Estimates, from a fitted model

Columns: ML-estimated thermal conductivity [W/(m K)]; ML-estimated formation enthalpy [eV/atom]; ML-estimated Debye temperature [kelvins]
tetragonal KHg2Br5 [I4/mcm] is 0.336 -0.92 109
AgBi5Se8 is 0.65 -0.31 157
Cs2Ti0.53Sn0.47I6 is 0.296 -1.18 101
AgSbP2 is 2.02 -0.01 248
AgCl0.95F0.05 is 0.64 -0.66 153
Ca5Al2Sb5.94P0.06 is 1.37 -0.89 253
SrAl2S4 (strontium thioaluminate) is 2.29 -1.74 337
cubic MgSnO [F-43m] is 33.3 -1.67 324
Tl3BiTe3 is 0.358 -0.26 107
Cu3NbS3.4Te0.6 is 2.57 -0.65 278
NaHCl4SO is 0.91 -0.91 182
cubic ordered Cd2Sn0.75Ge0.25 [Fm-3m] is 24.5 -0.01 180
Ce2Cs2Hg3S8 is 0.64 -1.31 168
tetragonal GaCuPt2 [I-42d] is 48.2 -0.50 300
CoVSn is 11.2 -0.21 398
Tb3NbO7 is 0.98 -3.63 437
Cd0.51Ni0.49Te is 3.66 -0.31 172
Ba3Ga2(OH)12 is 1.32 -1.75 341
Er2Mo2O7 is 3.49 -2.93 471
SmSe2Ag is 0.85 -1.38 209
Rb4Ti2Ga2O9 is 2.01 -2.55 323
Cu3NbS3.7Se0.3 is 3.19 -0.70 289
SrS3 (strontium trisulfide) is 1.80 -1.27 286
Hf2PdP5 is 8.2 -0.88 369